At the ML-r2SCAN+rVV10 level, BeHCl (Immm) (remark: without LO-TO splitting) shows an ω_max(Γ) of 1954 1/cm.

At the ML-r2SCAN+rVV10 level, Nb3In2Te5As5S6 (P63/mmc) (remark: without LO-TO splitting) shows an ω_max(Γ) of 428 1/cm.

According to ML-DFT (r2SCAN), MgTiZnGaPoIr (P1) (remark: without LO-TO splitting) has an ω_max(Γ) of 313 1/cm.

At the ML-DFT (r2SCAN) level, ordered Ba0.5Sr0.5SbAuO5 (P-1) (remark: without LO-TO splitting) shows an ω_max(Γ) of 732 1/cm.

At the ML-DFT (r2SCAN) level, MgNaBO3 (P-1) (remark: without LO-TO splitting) shows an ω_max(Γ) of 1351 1/cm.

According to ML-r2SCAN+rVV10, InSiTe3 (C2/m) (remark: without LO-TO splitting) has an ω_max(Γ) of 460 1/cm.

At the ML-DFT (r2SCAN) level, VTiTlO5 (P212121) (remark: without LO-TO splitting) shows an ω_max(Γ) of 984 1/cm.

According to ML-r2SCANh, BaAlBO4 (Cm) (remark: without LO-TO splitting) has an ω_max(Γ) of 1090 1/cm.

At the ML-r2SCAN+rVV10 level, CH3CoNa3O7P2 (P21/m) (remark: without LO-TO splitting) shows an ω_max(Γ) of 3599 1/cm.

According to ML-DFT (r2SCAN), La6Gd2GeWO22 (Pna21) (remark: without LO-TO splitting) has an ω_max(Γ) of 902 1/cm.

According to ML-r2SCAN+rVV10, BeZnTe2 (Pmn21) (remark: without LO-TO splitting) has an ω_max(Γ) of 477 1/cm.

At the ML-hybrid DFT (HSE06) level, Mg3Na2I8 (R-3m) (remark: without LO-TO splitting) shows an ω_max(Γ) of 250 1/cm.

At the ML-HSEsol level, In3RbBr6 (P21/c) (remark: without LO-TO splitting) shows an ω_max(Γ) of 215 1/cm.

According to ML-DFT (r2SCAN), CdNaAs (Pnma) (remark: without LO-TO splitting) has an ω_max(Γ) of 195 1/cm.

At the ML-r2SCAN+U+rVV10 level, V3TeO8 (P-1) (remark: without LO-TO splitting) shows an ω_max(Γ) of 862 1/cm.

According to ML-DFT (r2SCAN), Ag2SeO4 (silver selenate) (Fddd) (remark: without LO-TO splitting) has an ω_max(Γ) of 832 1/cm.

According to ML-DFT (r2SCAN), auerbakhite (MnTl2As2S5) (remark: without LO-TO splitting) has an ω_max(Γ) of 381 1/cm.

At the ML-PBEsol+U level, LaNbO4 (P21/c) (remark: without LO-TO splitting) shows an ω_max(Γ) of 823 1/cm.

According to ML-r2SCAN+U, Ti4Zr2Rb2CsF21 (P2/m) (remark: without LO-TO splitting) has an ω_max(Γ) of 628 1/cm.

At the ML-r2SCAN+rVV10 level, Bi2GeS4 (R-3m) (remark: without LO-TO splitting) shows an ω_max(Γ) of 276 1/cm.

According to ML-DFT (r2SCAN), In3Sc8PO4 (R3m) (remark: without LO-TO splitting) has an ω_max(Γ) of 484 1/cm.

According to ML-r2SCAN+U, CoP2O6 (cobalt metaphosphate) (C2/c) (remark: without LO-TO splitting) has an ω_max(Γ) of 1289 1/cm.

At the ML-DFT (r2SCAN) level, CuZr5Sb3 (P63/mcm) (remark: without LO-TO splitting) shows an ω_max(Γ) of 259 1/cm.

According to ML-DFT (r2SCAN), Ra2SiO4 (Pnma) (remark: without LO-TO splitting) has an ω_max(Γ) of 920 1/cm.